| crystal | symmetry | case | method | remark | result |
|---|---|---|---|---|---|
| α-FeSi2 on GaN(0001) | - | - | ML-r²SCAN with HSE06 band edges | this method failed a lab check | Schottky barrier to the conduction band 0.74 eV |
| CaPb4S5 | I4/m | (101) surface | ML-r²SCAN+rVV10 | - | specific surface energy 0.49 J/m^2 |
| In0.3125Ga0.6875As0.375P0.625/GaAs on GaAs(001) | - | - | ML-HSE06 + SOC | this method failed a lab check | conduction band offset ΔEc (positive if lower in the first layer) -0.06 eV |
| amorphous W64Fe22Mo14 | - | - | ML-DFT (r2SCAN) | a learned potential made the glass | ΔE_form 0.39 eV/atom |
| palmierite-type Ba3V2O8(01-12) with a half-Heusler VFeSb(100) overlayer | - | - | ML-r²SCAN+rVV10 with HSE06 band edges | - | valence band offset ΔEv (positive if lower in the substrate) 3.66 eV |
| amorphous Y40Ge39Al16Ti5 oxynitride with 16% N | - | - | ML-DFT (r2SCAN) | a learned potential made the glass | estimated band gap (tail states included) 3.20 eV |
| Mg2ZnGa | I4/mcm | (103) surface | ML-RPBE | - | ΔE_ads(CO) at the RPBE level -0.33 eV |
| KCl·2H2O | P2_1/c | - | ML-r²SCAN and r²SCAN+rVV10 | - | high-frequency relative permittivity 2.20 |
| NbS2/1L h-BN | - | - | ML-r²SCAN+rVV10 | - | unrelaxed interfacial cleavage energy 0.29 J/m^2 |
| amorphous Al72H28 at 1.587 g/cm³ | - | - | ML-r²SCAN+rVV10 | a learned potential made the glass | ΔE_form 0.00 eV/atom |
| ZrNbCoNiSi2 | Pmn21 | - | ML-DFT (r2SCAN) | - | shear modulus of elasticity 117 GPa |
| amorphous SiO2/HfO2 with a mixed-oxide dipole layer (50% Tb, 50% Zr) | - | - | ML-DFT (r2SCAN) | a learned potential made the glass; this method failed a lab check; the HfO2 is largely crystalline | ΔVT -0.247 V |
| Nb2NiCuC | P4/mmm | - | ML-DFT (r2SCAN) | - | bare plasma frequency ωpl 4.03 eV |
| RbMgAlP2 | P2/c | - | ML-hybrid DFT (HSE06) | - | high-frequency relative permittivity 5.90 |
| LiIBr4 | C2/c | - | ML-r²SCAN+rVV10 | - | CBM effective mass 1.68 m_0 |
| Zr17In3N4 | P-3m1 | (0001) surface | ML-DFT (r2SCAN) | - | work function φ 4.16 eV |
| Ra5SrO6 | C2/m | Sr self-interstitial (Sr_i) | ML-hybrid DFT (HSE06) | further charges may be stable | charge-state transition level (+1/0) referenced to the VBM 3.30 eV |
| ScAlCO | P6_3mc | B atom occupying a C lattice site (BC) | ML-r²SCAN with HSE06 band edges | further charges may be stable | charge-state transition level (0/-1) referenced to the VBM 0.84 eV |
| Cu2O(WO4) | C2/m | - | ML-r²SCAN+U | - | shear modulus of elasticity 22.6 GPa |
| CaZr4Mn5 | P4/mmm | - | ML-DFT (r2SCAN) | - | bare plasma frequency ωpl 3.10 eV |
| Zn(10-10)/1L ZrS3 | - | - | ML-r²SCAN+rVV10 with HSE06 band edges | this method failed a lab check | Schottky barrier to the conduction band 0.10 eV |
| Au | Fm-3m | dilute Re solute | ML-DFT (r2SCAN) | - | heat of solution ΔH_sol from the pure element 2.11 eV |
| Y2Al4ZnSi3O16 | P-1 | (100) surface | ML-r²SCAN+rVV10 | - | specific surface energy 1.38 J/m^2 |
| Pb2OsO5(OH) | Cm | - | ML-r²SCAN+U and HSE06 | - | low-frequency dielectric constant 38.2 |
| Rb3NaTh2Te6 | C2/m | Th self-interstitial (Th_i) | ML-hybrid DFT (HSE06) | further charges may be stable | charge-state transition level (+1/0) referenced to the VBM 2.16 eV |
| Ba3GeTa4O15 | Pc | - | ML-DFT (r2SCAN) | - | shear modulus of elasticity 73 GPa |
| Co4Rh5Pt | Amm2 | (211) surface | ML-DFT (r2SCAN) | - | work function φ 4.83 eV |
| NaSb0.75Ta0.25O3–KNbO3 heterointerface, coherently strained to (001)-oriented SrHf0.25Ti0.75O3 | - | - | an ML model of a dielectric-dependent hybrid + SOC | this method failed a lab check | valence band offset ΔEv (positive if lower in the second layer) -0.61 eV |
| SrMgSiO4 | Pnma | vacancy-mediated Sr self-diffusion, ion charge: 3, path: the easiest | ML-HSE06 on a learned potential's paths | - | activation energy for migration 1.29 eV |
| cubic SrMg(110)/hexagonal WS2(0001) | - | - | ML-r²SCAN+rVV10 with HSE06 band edges | this method failed a lab check | Schottky barrier to the conduction band 0.43 eV |
| Al(111)/1L phosphorene | - | - | ML-r²SCAN+rVV10 with HSE06 band edges | this method failed a lab check | Schottky barrier to the conduction band 0.41 eV |
| SmCo2Ge2 | I4/mmm | - | ML-DFT (r2SCAN) | - | incompressibility 118 GPa |